Estimated by a model fitted to DFT

According to ML-predicted r²SCAN+rVV10, Ce(001) on Ca-ended CaTiO3(010) (orthorhombic perovskite structure) (remark: this method failed a lab check: a work of adhesion's change between two substrates) has a work of separation of 1.3 J/m².
At the ML-predicted r²SCAN+rVV10 level, Fm-3m KI(100) on R-3c ZnCO3(10-14) shows a work of separation of 0.3 J/m².